These calculated values have been blurred a little, so none is exact

crystal & space group & system & theory & remark & result \\
\hline
quartz-type GeO2 & - & complex of a N_O substitution and substitutional N on the O sublattice & approximate HSE06 & - & thermodynamic charge transition level (0/-2) from the valence band 4.69 eV \\
zinc-blende GaAs & - & nearest-neighbour pair of the Sn_Ga substitutional defect and the Ga_As substitutional defect & approximate HSE06 & Ga_As–Sn_Ga(+1) can rearrange into a lower defect; Ga_As–Sn_Ga(0) can rearrange into a lower defect & thermodynamic charge transition level (+1/0) from the valence band 0.29 eV \\
wurtzite AlN & - & Li_Al substitution next to yttrium on the aluminum site & approximate HSE06 & - & energy of the -1/-2 transition above the valence band top 1.5 eV \\
2H-WS2 & P63/mmc & Re-on-W substitution and substitutional Cl on the S site side by side & approximate HSE06 & at or just beyond a band edge in HSE06 & (+2/+1) level measured from the valence band maximum -0.12 eV \\
polar orthorhombic HfO2 & - & Si_Hf-Y_Hf pair & approximate HSE06 & - & pair binding energy (Si_Hf(0) + Y_Hf(-1) → Si_Hf–Y_Hf(-1)) 0.25 eV \\
zinc-blende ZnS & - & In_int in the +1 charge state & approximate HSE06 & - & activation energy for migration (in all three dimensions) 0.26 eV \\
hexagonal La2O3 & - & substitutional aluminum on the lanthanum sublattice next to a germanium atom occupying a lanthanum site & approximate HSE06 & - & transition level above valence band (+1/-1) 3.53 eV \\
rhombohedral perovskite LaAlO3 & - & H_i interstitial beside the O vacancy & approximate HSE06 & the atom fills the vacancy & reaction energy gain for v_O(0) + H_i(+1) → v_O–H_i(+1) 3.63 eV \\
ZnTe & F-43m & In_Zn + V_Zn complex in the -1 charge state, zinc-blende & approximate r2SCAN & - & hopping barrier for long-range diffusion (in all three dimensions) 1.44 eV \\
beta-Si3N4 & P63/m & B occupying one Si site with a single C atom replacing Si as its nearest neighbour & approximate HSE06 & - & CBM-referenced depth of ε(-2/-3) 0.85 eV \\
InGaZnO4 & P2/m & N substituting for O next to N in place of one O atom, an ordered alloy & approximate HSE06 & the host may rearrange around N_O(+2) & pair binding energy (N_O(0) + N_O(+2) → N_O–N_O(+2)) 2.64 eV \\
zinc-blende CdTe & F-43m & In_Cd-Na_Cd pair & approximate HSE06 & - & binding energy of the neutral pair 1.63 eV \\
α-Al2O3 & R-3c & O at an interstitial site adjacent to Si at a site normally held by Al & approximate HSE06 & - & transition level below conduction band (-1/-3) 0.96 eV \\
h-BN & P63/mmc & Al_B-C_B complex & approximate HSE06 & some electrons of Al_B–C_B(-2) may be the host's own; the host may rearrange around Al_B–C_B(-2) & -1/-2 level relative to the VBM 5.07 eV \\
wurtzite ZnO & - & 1NN complex of Li at a site normally held by Zn with the S_O substitutional defect & approximate HSE06 & Li_Zn–S_O(+3) has rearranged away from the named sites; Li_Zn–S_O(+3) may not be converged; a level of Li_Zn(0) may be missing; Li_Zn probably holds its hole too weakly here; the host may rearrange around S_O(+2) & binding energy (positive if they attract) (Li_Zn(0) + S_O(+2) + h⁺ → Li_Zn–S_O(+3)) 2.59 eV \\
4H-SiC & - & missing silicon atom paired with a V_Si vacancy & approximate HSE06 & v_Si–v_Si(-2) can rearrange into a lower defect; v_Si–v_Si(-3) can rearrange into a lower defect; the host may rearrange around v_Si–v_Si(-3) & ε(-2/-3) above the valence band maximum 2.58 eV \\